Estimates from a network trained on simulations (not calculations):

According to ML-r2SCAN+rVV10, two-layer Na2Pt(OH)6 (remark: this method failed a lab check) has a separation work of 0.620 J/m2.

According to ML-r2SCAN+rVV10, two-layer Fe3S2O5(OH)4 (remark: this method failed a lab check) has a separation work of 0.442 J/m2.

At the ML-r2SCAN+rVV10 level, two-layer TaS4I (remark: this method failed a lab check) shows a separation work of 0.254 J/m2.

At the ML-r2SCAN+rVV10 level, two-layer MgTl2Se4 (remark: this method failed a lab check) shows a separation work of 0.275 J/m2.

At the ML-r2SCAN+rVV10 level, two-layer LuBr2 (remark: this method failed a lab check) shows a separation work of 0.204 J/m2.

According to ML-r2SCAN+rVV10, bilayer HgPSe3 (remark: this method failed a lab check) has a separation work of 0.272 J/m2.

According to ML-r2SCAN+rVV10, two-layer Bi2Se3 (remark: this method failed a lab check) has a separation work of 0.287 J/m2.

At the ML-r2SCAN+rVV10 level, bilayer CuCl(OH) (remark: this method failed a lab check) shows a separation work of 0.449 J/m2.

According to ML-r2SCAN+rVV10, two-layer CrGeTe3 (remark: this method failed a lab check) has a separation work of 0.286 J/m2.

According to ML-r2SCAN+rVV10, two-layer Nb3RhSe8 (remark: this method failed a lab check) has a separation work of 0.356 J/m2.

According to ML-r2SCAN+rVV10, 2L-WS2 (SG 160) (remark: this method failed a lab check) has a separation work of 0.344 J/m2.

According to ML-r2SCAN+rVV10, two-layer Sn5S2I6 (remark: this method failed a lab check) has a separation work of 0.233 J/m2.

At the ML-r2SCAN+rVV10 level, two-layer NaC2NH2Br (remark: this method failed a lab check) shows a separation work of 0.291 J/m2.

At the ML-r2SCAN+rVV10 level, two-layer Ga2TeS (remark: this method failed a lab check) shows a separation work of 0.240 J/m2.

According to ML-r2SCAN+rVV10, bilayer Nb2Te6As (remark: this method failed a lab check) has a separation work of 0.347 J/m2.

According to ML-r2SCAN+rVV10, bilayer CrTe2 (remark: this method failed a lab check) has a separation work of 0.509 J/m2.

According to ML-r2SCAN+rVV10, two-layer Zr5Bi2Te4 (remark: this method failed a lab check) has a separation work of 0.409 J/m2.

At the ML-r2SCAN+rVV10 level, bilayer CrCuP2Se6 (remark: this method failed a lab check) shows a separation work of 0.274 J/m2.

According to ML-r2SCAN+rVV10, two-layer VNi2Te3 (remark: this method failed a lab check) has a separation work of 0.357 J/m2.

According to ML-r2SCAN+rVV10, two-layer Bi2Te2Se (remark: this method failed a lab check) has a separation work of 0.294 J/m2.

At the ML-r2SCAN+rVV10 level, two-layer Ag3TeO3(OH) (remark: this method failed a lab check) shows a separation work of 0.450 J/m2.

At the ML-r2SCAN+rVV10 level, two-layer HgMgAsBr (remark: this method failed a lab check) shows a separation work of 0.296 J/m2.

According to ML-r2SCAN+rVV10, two-layer SrSnF4 (remark: this method failed a lab check) has a separation work of 0.334 J/m2.

According to ML-r2SCAN+rVV10, bilayer TaCrS4 (remark: this method failed a lab check) has a separation work of 0.324 J/m2.

At the ML-r2SCAN+rVV10 level, bilayer LuOCl (remark: this method failed a lab check) shows a separation work of 0.295 J/m2.

According to ML-r2SCAN+rVV10, two-layer VGeTe3 (remark: this method failed a lab check) has a separation work of 0.299 J/m2.

At the ML-r2SCAN+rVV10 level, bilayer Ni2PTe2 (remark: this method failed a lab check) shows a separation work of 0.361 J/m2.

At the ML-r2SCAN+rVV10 level, bilayer TaCo2I2 (remark: this method failed a lab check) shows a separation work of 0.314 J/m2.

According to ML-r2SCAN+rVV10, two-layer TiBiS4 (remark: this method failed a lab check) has a separation work of 0.336 J/m2.

At the ML-r2SCAN+rVV10 level, bilayer ThLaTe6 (remark: this method failed a lab check) shows a separation work of 0.364 J/m2.

According to ML-r2SCAN+rVV10, bilayer HfSe3 (remark: this method failed a lab check) has a separation work of 0.339 J/m2.

According to ML-r2SCAN+rVV10, bilayer MnCl2 (remark: this method failed a lab check) has a separation work of 0.188 J/m2.